Surrogate-model predictions

hexagonal Ta3AlC2(0001) deposited on cubic YP(100); ML-predicted r2SCAN+rVV10; work of separation 2.72 J/m²
hexagonal Mg(0001) deposited on AuCu3-type TmIn3(111); ML-predicted r2SCAN+rVV10; work of separation 1.54 J/m²